Properties predicted by machine learning for materials that may not exist:

ML-RPBE run on TiGa4(110) (Im-3m) finished: E_ads of CO (RPBE) = -1.1 eV
ML-RPBE run on C11b TaNi2(110) finished: RPBE adsorption energy of N = -0.9 eV
ML-RPBE run on Cu2MnAl(101) (I4/mmm) finished: RPBE adsorption energy of H = -0.3 eV
ML-r²SCAN run on CaGeSn3(100) (I4mm) finished: Ead of S using r²SCAN = -1.3 eV
ML-RPBE run on TiSiSb(100) (Pnma) finished: E_ads of CH3 (RPBE) = 0.6 eV
an ML model of the study of adsorption in HSE06 (starting from r²SCAN's structures) run on ZrNi3As2(11-3) (C2/m) finished: adsorption energy E_ads of H at the HSE06 level = -0.8 eV
an ML model of the study of adsorption in HSE06 (starting from r²SCAN's structures) run on La4Ni2In5 (P2/m), (110) surface finished: adsorption energy E_ads of C at the HSE06 level = 2.6 eV
ML-RPBE run on NbIrB(010) (Cmcm) finished: RPBE adsorption energy of N = -0.8 eV